formula  space group  functional  result
Hf6N5  C2/m  ML-r2SCAN, quasi-harmonic to first order  mean linear thermal expansion coefficient at 300 K from r2SCAN 6.1 10⁻⁶/K
TiTaCr  Imma  ML-DFT (r2SCAN)  shear modulus of elasticity 49 GPa